These calculated values have been blurred a little, so none is exact.

Question: For As on Si's site next to B on C's site in 4H-SiC (P63mc), what is the E_bind for n-type limit, EF = Ec (positive = bound) in approximate HSE06? Answer: 1.62 eV.
As for a pair made of substitutional W on the Hf site and interstitial O in ordered Hf0.5Zr0.5O2 (Pc, ordered alloy), the E_bind for (W_Hf–O_i) (q = -2) formed from W_Hf (q = 0) + O_i (q = -2) (positive = bound) with approximate HSE06 comes out at about -0.26 eV.
We consider a pair made of substitutional Ge on the Al site and substitutional Mg on the Al site in α-Al2O3 (remark: some electrons of Ge_Al–Mg_Al(-3) may be the host's own), for which the approximate PBE0 E_bind for (Ge_Al–Mg_Al) (q = -3) formed from Ge_Al (q = -2) + Mg_Al (q = -1) (positive = bound) is -0.7 eV.
The approximate r²SCAN E_bind for (F_O–Vac_Al) (q = -2) formed from F_O (q = +1) + Vac_Al (q = -3) (positive = bound) for F on O's site next to a vacancy of Al in θ-Al2O3 (C2/m) (remark: v_Al(-3) may not be converged) is 2.70 eV.
Going by approximate PBE0, the E_bind for (La_Zr–Y_Zr) (q = -2) formed from La_Zr (q = -1) + Y_Zr (q = -1) (positive = bound) for a pair made of substitutional La on the Zr site and substitutional Y on the Zr site in ordered Hf0.5Zr0.5O2 (Pc, ordered alloy) should be -0.2 eV.
The approximate HSE06 number for the E_bind for (C_S–O_S) (q = -1) formed from C_S (q = -1) + O_S (q = 0) (positive = bound) of C on S's site next to O on S's site in 2H-MoS2 (P63/mmc) (remark: C_S–O_S(-1) has its parts in two layers) is -0.03 eV.
For Hf on Si's site next to interstitial O in alpha-quartz SiO2 (P3221) (remark: Hf_Si–O_i(+1) is lower with its parts further apart), approximate r²SCAN gives the E_bind for (Hf_Si–O_i) (q = +1) formed from Hf_Si (q = 0) + O_i (q = +1) (positive = bound) as 1.0 eV.
Density functional theory with approximate PBE0 puts the E_bind for (Li_Zn–H_i) (q = 0) formed from Li_Zn (q = -1) + H_i (q = +1) (positive = bound) for Li on Zn's site next to interstitial H in InGaZnO4 (P2/m, an ordered alloy) at about 0.42 eV.
Approximate HSE06 | a selenium–tungsten divacancy in 2H-WSe2 (P63/mmc) (remark: v_Se–v_W(-3) may not be converged) | E_bind for n-type limit, EF = Ec (positive = bound) | 1.5 eV
At the approximate PBE0 level, the E_bind for (N_O–Vac_Al) (q = -4) formed from N_O (q = -1) + Vac_Al (q = -3) (positive = bound) for a pair made of substitutional N on the O site and an Al vacancy defect in theta-Al2O3 (remark: N_O–v_Al(-4) may not be converged; N_O–v_Al can rearrange into a lower defect; v_Al(-3) may not be converged) is about -1.35 eV.
Estimated E_bind for Fermi level at the host's own trapped hole's level (positive = bound) for a pair made of substitutional Mg on the Hf site and substitutional Ta on the Hf site in o-HfO2 (Pca21) (remark: the host may rearrange around Mg_Hf–Ta_Hf(+2); a lower state of Mg_Hf–Ta_Hf(+2) may be missing; the host may rearrange around Mg_Hf(+1)) (approximate HSE06): 0.73 eV.
The E_bind for (Sc_Hf–Ta_Hf) (q = 0) formed from Sc_Hf (q = -1) + Ta_Hf (q = +1) (positive = bound) obtained with approximate HSE06 for a pair made of substitutional Sc on the Hf site and substitutional Ta on the Hf site in ordered Hf0.5Zr0.5O2 (Pc, ordered alloy) is about 0.57 eV.
As for a pair made of substitutional Cl on the O site and substitutional Si on the Al site in α-Al2O3 (R-3c), the E_bind for (Cl_O–Si_Al) (q = 0) formed from Cl_O (q = +1) + Si_Al (q = -1) (positive = bound) with approximate r²SCAN comes out at 1.41 eV.
Approximate HSE06 puts the E_bind for (Sn_Si–O_i) (q = 0) formed from Sn_Si (q = 0) + O_i (q = 0) (positive = bound) for a pair made of substitutional Sn and an O interstitial defect in diamond cubic Si (Fd-3m) at about -0.37 eV.
The predicted E_bind for p-type limit, EF = Ev (positive = bound) for a pair made of substitutional F on the O site and substitutional La on the Al site in sapphire (Al2O3) (remark: the host may rearrange around F_O–La_Al(+3)), using approximate HSE06, is about -0.1 eV.
Question: For a pair made of substitutional C on the Ga site and a H interstitial defect in alpha-GaN, what is the E_bind for (C_Ga–H_i) (q = 0) formed from C_Ga (q = +1) + H_i (q = -1) (positive = bound) in approximate HSE06? Answer: 2.85 eV.
Here the E_bind for (Ag_Cd–Vac_Cd) (q = -3) formed from Ag_Cd (q = -1) + Vac_Cd (q = -2) (positive = bound) for Ag on Cd's site next to a vacancy of Cd in zinc-blende CdTe (F-43m) (remark: Ag_Cd–v_Cd(-3) is lower with its parts further apart; Ag_Cd–v_Cd can rearrange into a lower defect) is given by approximate r²SCAN as about -0.73 eV.
With approximate r²SCAN, the E_bind for (C_O–Si_Al) (q = +3) formed from C_O (q = +2) + Si_Al (q = +1) (positive = bound) for a pair made of substitutional C on the O site and substitutional Si on the Al site in corundum (Al2O3) is -0.11 eV.
